Estimates, from a fitted model

The ML-estimated isotropic shear modulus of Ba2MgSb2 is 17.9 GPa.